Machine-learning estimates, not calculations

- hexagonal Be (10$\bar{1}$0)/tetragonal Hf$_{3}$Si$_{2}$ (100): estimated r2SCAN+rVV10 work of separation 3.69 J/m²
- Nb (110) coating on B-terminated TaB$_{2}$ (0001): estimated r2SCAN+rVV10 (remark: this method has passed no lab check, and failed one on pairs that react) work of separation 5.81 J/m²
- cubic LaNi$_{2}$ (110)/cubic LaPd$_{3}$ (110): estimated r2SCAN+rVV10 work of separation 3.06 J/m²
- fluorite-type DyH$_{2}$ (111)/orthorhombic MgSiN$_{2}$ (100): estimated r2SCAN+rVV10 (remark: this method failed a lab check: work of separation) work of separation 1.77 J/m²
- Fm-3m SnF3(111) on R-3 CaSnF6(01-12): estimated r2SCAN+rVV10 work of separation 0.32 J/m²
- I4/mcm Ta2B(001) on I41md NbP(101): estimated r2SCAN+rVV10 work of separation 4.36 J/m²
- orthorhombic KAuO$_{2}$ (011)/zircon-type HfSiO$_{4}$ (101): estimated r2SCAN+rVV10 work of separation 0.99 J/m²
- R-3m KBiS2(11-20) on Fd-3m Ge(111): estimated r2SCAN+rVV10 work of separation 0.94 J/m²
- orthorhombic HfSi$_{2}$ (010)/SiC (110) (F$\bar{4}$3m): estimated r2SCAN+rVV10 (remark: this method failed a lab check: work of separation) work of separation 2.86 J/m²
- CsCl-type NdHg (110)/fcc Pd (110): estimated r2SCAN+rVV10 work of separation 4.01 J/m²
- Ir (111) coating on Ti-terminated Ti$_{3}$AlC$_{2}$ (0001): estimated r2SCAN+rVV10 (remark: this method has passed no lab check, and failed one on pairs that react) work of separation 6.04 J/m²
- tetragonal Nb$_{5}$Si$_{3}$ (110)/CsCl-type HoHg (100): estimated r2SCAN+rVV10 work of separation 3.24 J/m²
- 413 MAX phase AlTi$_{4}$N$_{3}$ (0001)/CsCl-type NdCd (111): estimated r2SCAN+rVV10 work of separation 2.83 J/m²
- orthorhombic Al$_{2}$TiO$_{5}$ (010)/rhombohedral SrZrN$_{2}$ (10$\bar{1}$4): estimated r2SCAN+rVV10 work of separation 1.25 J/m²
- α-Al (110)/α-Ta (100): estimated r2SCAN+rVV10 work of separation 3.82 J/m²
- monoclinic Pt$_{3}$Si (10$\bar{1}$)/tetragonal Zr$_{5}$Te$_{4}$ (100): estimated r2SCAN+rVV10 work of separation 1.71 J/m²
- AgMg(110) on LiGaO2(100) (β-NaFeO2 structure): estimated r2SCAN+rVV10 (remark: this method failed a lab check: a work of adhesion's change between two substrates) work of separation 1.73 J/m²
- R-3 CaMgC2O6(21-34) on Pnma GeSe(100): estimated r2SCAN+rVV10 work of separation 0.3 J/m²
- cubic YPt$_{3}$ (100)/hexagonal Sc$_{5}$Si$_{3}$ (0001): estimated r2SCAN+rVV10 work of separation 4.7 J/m²
- tetragonal SrGa$_{4}$ (101)/hexagonal PdTe (10$\bar{1}$0): estimated r2SCAN+rVV10 work of separation 1.12 J/m²
- Na(110) on Zr-ended SrZrO3(101) (orthorhombic perovskite structure): estimated r2SCAN+rVV10 (remark: this method failed a lab check: a work of adhesion's change between two substrates) work of separation 0.72 J/m²
- AgMg (110) coating on Bi$_{2}$O$_{3}$ (010): estimated r2SCAN+rVV10 (remark: this method failed a lab check: a work of adhesion's change between two substrates) work of separation 0.75 J/m²
- hexagonal K$_{3}$Bi (10$\bar{1}$0)/trigonal SrMg$_{2}$Sb$_{2}$ (0001): estimated r2SCAN+rVV10 work of separation 0.47 J/m²
- Tl (0001) coating on BaF$_{2}$ (111): estimated r2SCAN+rVV10 (remark: this method failed a lab check: a work of adhesion's change between two substrates) work of separation 0.36 J/m²
- P6/mmm YCu5(10-10) on P6/mmm NbB2(10-11): estimated r2SCAN+rVV10 work of separation 2.82 J/m²
- AgMg (110) coating on PdSi (111): estimated r2SCAN+rVV10 (remark: this method has passed no lab check, and failed one on pairs that react) work of separation 2.18 J/m²
- hexagonal WN (0001)/hexagonal Zn (0001): estimated r2SCAN+rVV10 work of separation 3.61 J/m²
- cubic MgPd (100)/hexagonal Ho (0001): estimated r2SCAN+rVV10 work of separation 3.54 J/m²
- C15 YRh$_{2}$ (110)/orthorhombic Ca$_{2}$Ga$_{2}$O$_{5}$ (010): estimated r2SCAN+rVV10 (remark: this method failed a lab check: work of separation) work of separation 2.58 J/m²
- Ir (001) coating on Al-terminated V$_{2}$AlC (0001): estimated r2SCAN+rVV10 (remark: this method has passed no lab check, and failed one on pairs that react) work of separation 5.46 J/m²
- cubic CoSi$_{2}$ (110)/α-W (100): estimated r2SCAN+rVV10 work of separation 4.89 J/m²
- tetragonal ZnSnAs$_{2}$ (110)/tetragonal BaTiO$_{3}$ (100): estimated r2SCAN+rVV10 work of separation 0.65 J/m²